At the ML-DFT (r2SCAN) level, (Bi,Ca)O_x-inserted amorphous SiO2/HfO2 (inserted cations: 50% Bi, 50% Ca) (remark: a learned potential made the glass; this method failed a lab check; the HfO2 is largely crystalline) shows a threshold voltage shift of -0.88 V.
At the ML-DFT (r2SCAN) level, a-SiO2/TlO_x/a-HfO2 (3.6×10¹⁴ Tl atoms/cm² in the interlayer) (remark: a learned potential made the glass; this method failed a lab check; the HfO2 is largely crystalline) shows a threshold voltage shift of -1.16 V.
At the ML-DFT (r2SCAN) level, (Sc,Ba)O_x-inserted amorphous SiO2/HfO2 (inserted cations: 75% Sc, 25% Ba) (remark: a learned potential made the glass; this method failed a lab check; the HfO2 is largely crystalline) shows a threshold voltage shift of -0.56 V.
At the ML-DFT (r2SCAN) level, amorphous SiO2/HfO2 with an oxide layer of 75% Bi and 25% Ca (remark: a learned potential made the glass; this method failed a lab check; the HfO2 is largely crystalline) shows a threshold voltage shift of -0.81 V.